Compound, Method, Remark, Result
"SnF4 (001)/Ge (111) heterojunction, lattice match 3", ML-r2SCAN+rVV10 with HSE06 band edges, -, valence band lineup (SnF4 measured from Ge) -5.3 eV
Pnma MoO3(100) on I-4 Hg2GeSe4(001), ML-r2SCAN+rVV10 with HSE06 band edges, -, valence band lineup (MoO3 measured from Hg2GeSe4) -2.6 eV
SnF4 (001)/MgO (100) heterojunction, ML-r2SCAN+rVV10 with HSE06 band edges, -, valence band lineup (SnF4 measured from MgO) -4.6 eV
PbSe (100)/Sb2Te2Se (0001) heterojunction, ML-r2SCAN+rVV10 with HSE06 band edges, -, valence band lineup (PbSe measured from Sb2Te2Se) 0.2 eV
Ca2AsI (0001)/CdAs2 (100) heterojunction, ML-r2SCAN+rVV10 with HSE06 band edges, -, valence band lineup (Ca2AsI measured from CdAs2) -0.2 eV
HfS2 (0001)/AgCuS (001) heterojunction, ML-r2SCAN+rVV10 with HSE06 band edges, -, valence band lineup (HfS2 measured from AgCuS) -1.1 eV
Ba2BiSbO6 (01-12)/InP (111)B heterojunction, ML-r2SCAN+rVV10 with HSE06 band edges, -, valence band lineup (Ba2BiSbO6 measured from InP) -0.6 eV
P2/c ZnWO4(010) on R-3m YOF(01-12), ML-r2SCAN+rVV10 with HSE06 band edges, -, valence band lineup (ZnWO4 measured from YOF) -0.3 eV
Gd3NbO7 (100)/MgH2 (100) heterojunction, ML-r2SCAN+rVV10 with HSE06 band edges, 4f levels left out, valence band lineup (Gd3NbO7 measured from MgH2) -0.9 eV
SiO2 (101) [P41212]/hexagonal MoTe2 (0001) heterojunction, ML-r2SCAN+rVV10 with HSE06 band edges, -, valence band lineup (SiO2 measured from MoTe2) -4.0 eV
SnSe2 (0001)/GaSb (110) heterojunction, ML-r2SCAN+rVV10 with HSE06 band edges, -, valence band lineup (SnSe2 measured from GaSb) -1.1 eV
R-3c Ga2O3(01-12) on P-3m1 ZrS2(0001), ML-r2SCAN+rVV10 with HSE06 band edges, -, valence band lineup (Ga2O3 measured from ZrS2) -0.9 eV